Predictions of a model fitted to DFT for real and hypothetical materials (not calculations)

| Formula | Space group | System | Functional | Remark | Result |
|---|---|---|---|---|---|
| CuAu(101) on Sr-ended SrHfO3(010) (orthorhombic perovskite structure) | - | - | ML-r2SCAN+rVV10 | this method failed a lab check | work of separation 0.89 J/m² |
| W | Im-3m | dilute Co solute | ML-r²SCAN | - | heat of solution from its element 1.19 eV |
| orthorhombic MgMn4Tl2P4 | Fmm2 | - | ML-r²SCAN | - | predicted band gap 0.06 eV |
| tetragonal TaCuGe | I-4 | - | ML-r²SCAN | - | bulk modulus 179 GPa |
| TaV2 on AlGaN2(0001) | - | - | ML-r2SCAN with HSE06 band edges | this method failed a lab check | electron barrier 1.14 eV |
| IrO2(110)/h-BN monolayer contact | - | - | ML-r2SCAN+rVV10 | - | unrelaxed work of separation 0.70 J/m² |
| orthorhombic potassium pentafluoroaluminate (K2AlF5) | P2221 | - | ML-r²SCAN | - | hole mass 22.4 m_e |
| triclinic LiOs2O6 | P-1 | - | ML-r²SCAN | - | shear modulus 84 GPa |
| GaSb/InP0.625Sb0.375 interface on In0.75Al0.25As(110) | - | - | ML-HSE06 with spin–orbit coupling | this method failed a lab check | hole barrier from the first layer into the second 0.42 eV |
| cubic AlP(111)A covered by rhombohedral Bi2Te3(0001), fit 2 | - | - | ML-r2SCAN+rVV10 | this method failed a lab check | work of separation 0.50 J/m² |
| glassy SiB0.136 (2.153 g/cm3) | - | - | ML-r2SCAN+rVV10 | a learned potential made the glass | Young's modulus 111 GPa |
| amorphous Sb12Ga15S73 | - | - | ML-r2SCAN with HSE06's shift | a learned potential made the glass; this method failed a lab check | predicted Tauc gap 1.76 eV |
| β-Al0.75Ga1.25O3/β-Al0.75In0.25GaO3 interface on β-Al0.5In0.25Ga1.25O3(−201) | - | - | an ML model of a dielectric-dependent hybrid with spin–orbit coupling | this method failed a lab check | electron barrier from the first layer into the second -0.02 eV |
| orthorhombic InPS4 | I222 | - | ML-r2SCAN and r2SCAN+rVV10 | - | electronic permittivity 4.68 |
| Zr2Ga | I4/mmm | neutral Zr vacancy, Zr-rich | ML-r²SCAN | - | formation energy 2.02 eV |
| tetragonal RbAl(NH2)4 | P4/n | Ti substituting for H (Ti_H) | ML-r2SCAN with HSE06 band edges | further charges may be stable | transition level above valence band (+1/0) 3.43 eV |
| monoclinic Sn(HPO4)2·H2O | P21/c | - | ML-r2SCAN+rVV10 | - | formation energy -1.83 eV/atom |
| trigonal SiO2(10-11) with a delafossite PtCoO2(0001) overlayer, fit 2 | - | - | ML-r2SCAN+rVV10 with HSE06 band edges | this method failed a lab check | electron barrier 3.63 eV |
| triclinic Gd2W2O9 | P-1 | - | ML-r²SCAN | - | mean linear thermal expansion at 300 K 7.9 ppm/K |
| C14H8N2O6La | P-1 | - | ML-r2SCAN+rVV10 | without LO-TO splitting | highest zone-center phonon 3432 cm-1 |
| UFe4Cu | F-43m | (110) surface | ML-RPBE | - | adsorption energy of S by RPBE -2.55 eV |
| amorphous SiO2/HfO2 interface with 10.9×10¹⁴ cations per cm² (50% Mg, 50% Lu) added as an oxide layer | - | - | ML-r²SCAN | a learned potential made the glass; this method failed a lab check; the HfO2 is largely crystalline | threshold shift -0.283 V |
| amorphous Zr49Ti23Ta14Nb14 oxide | - | - | ML-r2SCAN+rVV10 | a learned potential made the glass | Young's modulus 120 GPa |
| Au2FePt3 | Cm | - | ML-r²SCAN | - | bulk modulus 200 GPa |
| Ag | Fm-3m | dilute Sn solute | ML-r²SCAN | - | heat of solution from its element 0.04 eV |
| KTaO3/BiAl0.25Sc0.75O3 interface on SrTiO3(001) | - | - | an ML model of a dielectric-dependent hybrid with spin–orbit coupling | this method failed a lab check | electron barrier from the first layer into the second 0.64 eV |
| Cu2MgSnSe4 | I-4 | Sb on Sn's site, in the growth that favours it most | ML-r2SCAN with HSE06 band edges | further charges may be stable | formation energy with Fermi level in mid gap 0.69 eV |
| tetragonal Pr3SiRh3O11 | I4/mmm | at 300 K | ML-r²SCAN | - | isotopically pure lattice thermal conductivity 6.3 W/(m K) |
| C14H14BrNO3 | P-1 | - | ML-r2SCAN+rVV10 | - | bulk modulus 12.9 GPa |
| orthorhombic MgNiZn | Imma | - | ML-r²SCAN | - | plasma frequency 5.34 eV |
| AgAlTiTe4 | I-4 | - | ML-GGA-PBEsol | - | shear modulus 12.5 GPa |
| glassy Al33.1Hf10.5O28.2N28.2 | - | - | ML-r2SCAN+rVV10 | a learned potential made the glass | Young's modulus 182 GPa |